ML-r2SCAN with HSE06 band edges gives Ta5B6 deposited on β-Ga2O3 (010) (remark: this method failed a lab check) an E_c − E_F at the interface of 0.47 eV.
ML-r2SCAN with HSE06 band edges gives NiBi2 deposited on Cd2SeTe (001) (remark: this method failed a lab check) an E_c − E_F at the interface of 0.11 eV.
ML-r2SCAN with HSE06 band edges gives ScRu deposited on H-terminated diamond (110) (remark: this method failed a lab check) an E_c − E_F at the interface of 4.66 eV.
ML-r2SCAN with HSE06 band edges gives V3B2 deposited on GaN (10-10) (remark: this method failed a lab check) an E_c − E_F at the interface of 0.81 eV.
ML-r2SCAN with HSE06 band edges gives ScRh deposited on diamond (100) (remark: this method failed a lab check) an E_c − E_F at the interface of 4.30 eV.
ML-r2SCAN with HSE06 band edges predicts that NbCr2 deposited on In2AsP (001) (remark: this method failed a lab check) has an E_c − E_F at the interface of 0.00 eV.
ML-r2SCAN with HSE06 band edges gives HfB2 deposited on Si (111), with H segregated at the interface (remark: this method failed a lab check) an E_c − E_F at the interface of 0.44 eV.
ML-r2SCAN with HSE06 band edges predicts that Ni2Ga3 deposited on AlGaN2 (10-10) (remark: this method failed a lab check) has an E_c − E_F at the interface of 1.98 eV.
ML-r2SCAN with HSE06 band edges predicts that Mo5Si3 deposited on Cd2SeTe (001) (remark: this method failed a lab check) has an E_c − E_F at the interface of 0.07 eV.
ML-r2SCAN with HSE06 band edges gives Ti3Pt5 deposited on AlN (000-1) (remark: this method failed a lab check) an E_c − E_F at the interface of 2.62 eV.
ML-r2SCAN with HSE06 band edges gives RhO2 on GaSb(110) (remark: this method failed a lab check) an E_c − E_F at the interface of 0.62 eV.
ML-r2SCAN with HSE06 band edges gives MgCu2 deposited on CdSe (0001) (remark: this method failed a lab check) an E_c − E_F at the interface of -0.36 eV.
ML-r2SCAN with HSE06 band edges gives RuO2 deposited on InAs (110) (remark: this method failed a lab check) an E_c − E_F at the interface of -0.32 eV.
ML-r2SCAN with HSE06 band edges gives Lu3Si5 deposited on β-Ga2O3 (001) (remark: this method failed a lab check) an E_c − E_F at the interface of -0.18 eV.
ML-r2SCAN with HSE06 band edges gives NbB deposited on Ge (111) (remark: this method failed a lab check) an E_c − E_F at the interface of 0.59 eV.
ML-r2SCAN with HSE06 band edges predicts that Au5Sn on CdZnTe2(001) (remark: this method failed a lab check) has an E_c − E_F at the interface of 0.70 eV.
ML-r2SCAN with HSE06 band edges predicts that MgLa deposited on GaAs (100) (remark: this method failed a lab check) has an E_c − E_F at the interface of 0.26 eV.
ML-r2SCAN with HSE06 band edges predicts that Ir2P deposited on SiGe (100) (remark: this method failed a lab check) has an E_c − E_F at the interface of 0.69 eV.
ML-r2SCAN with HSE06 band edges predicts that Ti2Ga deposited on 4H-SiC (0001) (remark: this method failed a lab check) has an E_c − E_F at the interface of 0.93 eV.
ML-r2SCAN with HSE06 band edges predicts that Ta5B6 deposited on AlN (000-1) (remark: this method failed a lab check) has an E_c − E_F at the interface of 2.20 eV.
ML-r2SCAN with HSE06 band edges gives YCo5 deposited on AlGaAs2 (110) (remark: this method failed a lab check) an E_c − E_F at the interface of 0.73 eV.
ML-r2SCAN with HSE06 band edges gives MgAg deposited on CdSe (0001) (remark: this method failed a lab check) an E_c − E_F at the interface of -0.32 eV.
ML-r2SCAN with HSE06 band edges predicts that Ti2In5 on AlSb(001) (remark: this method failed a lab check) has an E_c − E_F at the interface of 0.93 eV.
ML-r2SCAN with HSE06 band edges gives Ta2Co deposited on ZnS (001) (remark: this method failed a lab check) an E_c − E_F at the interface of 1.20 eV.
ML-r2SCAN with HSE06 band edges gives PtCoO2 deposited on AlGaN2 (000-1) (remark: this method failed a lab check) an E_c − E_F at the interface of 2.66 eV.
ML-r2SCAN with HSE06 band edges predicts that Rh3Se8 on AlSb(110) (remark: this method failed a lab check) has an E_c − E_F at the interface of 0.97 eV.
ML-r2SCAN with HSE06 band edges gives HfRu deposited on CdTe (001) (remark: this method failed a lab check) an E_c − E_F at the interface of 0.46 eV.
ML-r2SCAN with HSE06 band edges predicts that Ag3Sn deposited on 6H-SiC (000-1) (remark: this method failed a lab check) has an E_c − E_F at the interface of 2.40 eV.
ML-r2SCAN with HSE06 band edges gives Er deposited on AlGaN2 (000-1) (remark: this method failed a lab check; 4f levels left out) an E_c − E_F at the interface of 1.48 eV.
ML-r2SCAN with HSE06 band edges gives Gd3Si5 on 3C-SiC(001) (remark: this method failed a lab check; 4f levels left out) an E_c − E_F at the interface of 0.28 eV.
ML-r2SCAN with HSE06 band edges predicts that Ta2C on Si(110) (remark: this method failed a lab check) has an E_c − E_F at the interface of 0.33 eV.
ML-r2SCAN with HSE06 band edges gives TaNi2Ga deposited on InGaAs2 (001) (remark: this method failed a lab check) an E_c − E_F at the interface of -0.10 eV.